Rough figures, taken from calculations and perturbed at random

Compound	Symmetry	Case	Method	Remark	Result
hafnon (hafnium silicate)	-	boron–vacancy complex (B_Si–V_O)	approximate HSE06	-	complex binding energy for neutral pair from neutral constituents (isolated defects minus complex) 3.66 eV
β-gallium oxide	C2/m, no. 12	calcium–lithium complex (Ca_Ga–Li_Ga)	approximate HSE06	-	complex binding energy for Ca_Ga^{1-} + Li_Ga^{1+} → (Ca_Ga-Li_Ga)^{0} (isolated defects minus complex) 1.08 eV
HZO (HfZrO4)	Pc, no. 7	carbon–vacancy complex (C_O–V_O), ordered alloy structure	approximate HSE06	-	complex binding energy for C_O^{2-} + V_O^{0} → (C_O-V_O)^{2-} (isolated defects minus complex) 0.62 eV
α-quartz silica	-	hydrogen–oxygen complex (H_i–O_i)	approximate HSE06	-	complex binding energy for H_i^{1+} + O_i^{0} → (H_i-O_i)^{1+} (isolated defects minus complex) 0.5 eV
rhombohedral lanthanum aluminate	-	fluorine–nitrogen complex (F_O–N_O)	approximate HSE06	-	complex binding energy for F_O^{1+} + N_O^{0} → (F_O-N_O)^{1+} (isolated defects minus complex) -0.06 eV
ZnTe	F-43m	P on Te's site next to P on Te's site	approximate HSE06	-	complex binding energy for Fermi level in the middle of the gap (isolated defects minus complex) -0.41 eV
zinc-blende GaAs	F-43m	Ga on As's site next to In on Ga's site	approximate HSE06	-	complex binding energy for Ga_As^{1-} + In_Ga^{0} → (Ga_As-In_Ga)^{1-} (isolated defects minus complex) -0.33 eV
magnesium oxide (MgO)	-	gallium–vacancy complex (Ga_Mg–V_O)	approximate HSE06	-	complex binding energy for neutral pair from neutral constituents (isolated defects minus complex) 1.93 eV
cubic Sc2O3	Ia-3	Si on Sc's site next to Si on Sc's site	approximate HSE06	-	complex binding energy for Si_Sc^{1-} + Si_Sc^{1-} → (Si_Sc-Si_Sc)^{2-} (isolated defects minus complex) 0.46 eV
hafnium oxide (HfO2)	Pca21, no. 29	strontium–titanium complex (Sr_Hf–Ti_Hf)	approximate HSE06	-	complex binding energy for Sr_Hf^{2-} + Ti_Hf^{0} → (Sr_Hf-Ti_Hf)^{2-} (isolated defects minus complex) 0.23 eV
α-alumina	R-3c, no. 167	calcium–magnesium complex (Ca_Al–Mg_Al)	approximate HSE06	-	complex binding energy for Ca_Al^{0} + Mg_Al^{1-} → (Ca_Al-Mg_Al)^{1-} (isolated defects minus complex) 0.5 eV
gallium nitride (GaN)	-	boron–sulfur complex (B_Ga–S_N)	approximate HSE06	-	complex binding energy for B_Ga^{0} + S_N^{1+} → (B_Ga-S_N)^{1+} (isolated defects minus complex) 1.36 eV
InGaZnO4	P2/m	Al on Zn's site next to a vacancy of O, an ordered alloy	approximate HSE06	-	complex binding energy for neutral pair from neutral constituents (isolated defects minus complex) -0.79 eV
wurtzite AlN	P63mc	Hf on Al's site next to Sc on Al's site	approximate HSE06	-	complex binding energy for Hf_Al^{1+} + Sc_Al^{0} → (Hf_Al-Sc_Al)^{1+} (isolated defects minus complex) -0.1 eV
zinc-blende InP	F-43m	Mg on In's site next to P on In's site	approximate HSE06	-	complex binding energy for Mg_In^{1-} + P_In^{2+} → (Mg_In-P_In)^{1+} (isolated defects minus complex) 0.65 eV
cubic yttrium oxide	Ia-3, no. 206	hafnium–hafnium complex (Hf_Y–Hf_Y)	approximate HSE06	-	complex binding energy for Hf_Y^{0} + Hf_Y^{0} → (Hf_Y-Hf_Y)^{0} (isolated defects minus complex) 0.58 eV
wurtzite beryllium oxide	-	boron–hydrogen complex (B_Be–H_i)	approximate HSE06	-	complex binding energy for neutral pair from neutral constituents (isolated defects minus complex) 4.42 eV
silicon (Si)	-	gallium–gallium complex (Ga_Si–Ga_Si)	approximate HSE06	-	complex binding energy for Ga_Si^{1-} + Ga_Si^{1-} + 2 h⁺ → (Ga_Si-Ga_Si)^{0} (isolated defects minus complex) 1.03 eV
4H-silicon carbide	P63mc, no. 186	aluminum–magnesium complex (Al_Si–Mg_Si)	approximate HSE06	-	complex binding energy for Al_Si^{1-} + Mg_Si^{1-} → (Al_Si-Mg_Si)^{2-} (isolated defects minus complex) -0.27 eV
m-zirconia	-	carbon–carbon complex (C_O–C_O)	approximate HSE06	a level of C_O–C_O may be missing	complex binding energy for C_O^{2-} + C_O^{2-} → (C_O-C_O)^{4-} (isolated defects minus complex) -1.14 eV
germanium (Ge)	-	tin–lithium complex (Sn_Ge–Li_i)	approximate HSE06	-	complex binding energy for neutral pair from neutral constituents (isolated defects minus complex) 0.18 eV
2H-tungsten disulfide	-	tantalum–hydrogen complex (Ta_W–H_i)	approximate HSE06	-	complex binding energy for Ta_W^{1-} + H_i^{1+} → (Ta_W-H_i)^{0} (isolated defects minus complex) 1.23 eV
α-SnO	P4/nmm	In on Sn's site next to N on O's site	approximate HSE06	-	complex binding energy for In_Sn^{1-} + N_O^{1-} + h⁺ → (In_Sn-N_O)^{1-} (isolated defects minus complex) 0.14 eV
β-Si3N4	P63/m	Ge on Si's site next to Ti on Si's site	approximate HSE06	Ge_Si–Ti_Si(-3) has rearranged away from the named sites; some electrons of Ge_Si–Ti_Si(-3) may be the host's own	complex binding energy for Ge_Si^{2-} + Ti_Si^{1-} → (Ge_Si-Ti_Si)^{3-} (isolated defects minus complex) -1.1 eV
bixbyite indium oxide	Ia-3, no. 206	germanium–tungsten complex (Ge_In–W_In)	approximate HSE06	-	complex binding energy for neutral pair from neutral constituents (isolated defects minus complex) -0.78 eV
rutile tin dioxide	P42/mnm, no. 136	niobium–vacancy complex (Nb_Sn–V_Sn)	approximate HSE06	Nb_Sn–v_Sn(+1) can rearrange into a lower defect; the host may rearrange around Nb_Sn–v_Sn(+1); Nb_Sn–v_Sn can rearrange into a lower defect; v_Sn(0) can rearrange into a lower defect; the host may rearrange around v_Sn(0); v_Sn can rearrange into a lower defect	complex binding energy for Fermi level at the valence band maximum (isolated defects minus complex) 1.82 eV
tetragonal SrTiO3	I4/mcm	F on O's site next to a vacancy of O	approximate HSE06	sensitive to the host's soft mode; the perfect host can distort, which the reference lacks	complex binding energy for F_O^{1+} + V_O^{2+} → (F_O-V_O)^{3+} (isolated defects minus complex) -0.4 eV
rutile titanium dioxide	P42/mnm, no. 136	fluorine–niobium complex (F_O–Nb_Ti)	approximate HSE06	sensitive to the host's soft mode	complex binding energy for F_O^{0} + Nb_Ti^{1+} → (F_O-Nb_Ti)^{1+} (isolated defects minus complex) 0.05 eV
gallium phosphide (GaP)	-	sulfur–zinc complex (S_P–Zn_Ga)	approximate HSE06	-	complex binding energy for Fermi level in the middle of the gap (isolated defects minus complex) 0.14 eV
hexagonal lanthanum oxide	P-3m1, no. 164	strontium–yttrium complex (Sr_La–Y_La)	approximate HSE06	a level of Y_La(-1) may be missing	complex binding energy for Fermi level at the conduction band minimum (isolated defects minus complex) -0.41 eV